Surrogate-model predictions

According to ML-predicted r2SCAN+rVV10, tetragonal Ti5Se4 (100) on AlB2-type YSi2 (11-20) has a work of separation of 0.69 J/m2.

At the ML-predicted r2SCAN+rVV10 level, tetragonal CuAl2 (110) on antifluorite Be2C (111) (remark: this method failed a lab check: work of separation) shows a work of separation of 1.35 J/m2.

At the ML-predicted r2SCAN+rVV10 level, Fm-3m Ca(110) on Fm-3m TbAs(100) shows a work of separation of 1.55 J/m2.

According to ML-predicted r2SCAN+rVV10, P63/mmc Co(0001) on Cmcm Sr3Sn2O7(100) (remark: this method failed a lab check: work of separation) has a work of separation of 0.74 J/m2.

At the ML-predicted r2SCAN+rVV10 level, tetragonal TiH2 (101) on rhombohedral SnSb2Te4 (0001) (remark: this method failed a lab check: work of separation) shows a work of separation of 0.64 J/m2.

According to ML-predicted r2SCAN+rVV10, trigonal Ti3O (10-10) on hexagonal AlN (10-10) (remark: this method failed a lab check: work of separation) has a work of separation of 3.02 J/m2.

At the ML-predicted r2SCAN+rVV10 level, cubic HfB12 (111) on cubic HoTl (111) shows a work of separation of 3.8 J/m2.

At the ML-predicted r2SCAN+rVV10 level, orthorhombic GdAlO3 (110) on layered LiNbO2 (0001) shows a work of separation of 1.72 J/m2.

At the ML-predicted r2SCAN+rVV10 level, hexagonal PtSn (10-10) on rhombohedral KYS2 (0001) (remark: this method failed a lab check: work of separation) shows a work of separation of 0.35 J/m2.

At the ML-predicted r2SCAN+rVV10 level, hexagonal Sr (0001) on bcc K (100) shows a work of separation of 0.36 J/m2.

According to ML-predicted r2SCAN+rVV10, orthorhombic Cu2SnTe3 (010) on orthorhombic SrGa2Te4 (010) (remark: this method failed a lab check: work of separation) has a work of separation of 0.41 J/m2.

According to ML-predicted r2SCAN+rVV10, hexagonal Nb3S4 (10-10) on fcc Pt (100) has a work of separation of 2.66 J/m2.

At the ML-predicted r2SCAN+rVV10 level, Fd-3m LuIr2(111) on P-62m Pt2Ge(10-10) shows a work of separation of 4.13 J/m2.

At the ML-predicted r2SCAN+rVV10 level, CsCl-type NdCd (100) on cubic CoO (100) (remark: this method failed a lab check: work of separation) shows a work of separation of 1.78 J/m2.

According to ML-predicted r2SCAN+rVV10, α-Ge3N4 (10-10) on orthorhombic SrSnO3 (001) has a work of separation of 1.98 J/m2.

According to ML-predicted r2SCAN+rVV10, cubic HoTl (110) on β-CdUO4 (010) (remark: this method failed a lab check: work of separation) has a work of separation of 2.52 J/m2.

According to ML-predicted r2SCAN+rVV10, P2/c MgWO4(010) on Ibam Na3AgO2(011) has a work of separation of 0.72 J/m2.

According to ML-predicted r2SCAN+rVV10, Fd-3m MgCu2(111) on Fm-3m TbN(100) (remark: this method failed a lab check: work of separation) has a work of separation of 1.75 J/m2.

At the ML-predicted r2SCAN+rVV10 level, hexagonal CaAgAs (10-10) on orthorhombic Cs2Se3 (110) shows a work of separation of 0.87 J/m2.

At the ML-predicted r2SCAN+rVV10 level, I41md TaP(101) on Fm-3m Rb2Se(110) (remark: this method failed a lab check: work of separation) shows a work of separation of 0.74 J/m2.

At the ML-predicted r2SCAN+rVV10 level, rhombohedral Al2O3 (0001) on trigonal Pr2O2S (0001) shows a work of separation of 1.81 J/m2.

At the ML-predicted r2SCAN+rVV10 level, cubic FeCo (110) on trigonal SnSe2 (0001) (remark: this method failed a lab check: work of separation) shows a work of separation of 2.39 J/m2.

At the ML-predicted r2SCAN+rVV10 level, Fm-3m Ag(111) on P63/mmc WS2(0001) (remark: this method failed a lab check: work of separation) shows a work of separation of 0.66 J/m2.

At the ML-predicted r2SCAN+rVV10 level, rhombohedral AgScO2 (0001) on orthorhombic LaCrO3 (110) shows a work of separation of 1.87 J/m2.